Estimates, from a fitted model

For each compound: ML-estimated atomic volume [Å³]; ML-estimated formation enthalpy [eV/atom]
La6UGe4S16, 23.5, -1.71
Pu2.5La0.5Al22, 18.40, -0.25
Sr2V2UO10, 14.98, -3.04
NpP2H2BS8, 20.8, -0.65
PuCd (P4/nmm), 25.3, -0.30
KAgUSe3, 27.3, -1.24
U2NiC2, 14.34, -0.39
ThAgCuS3, 21.6, -1.23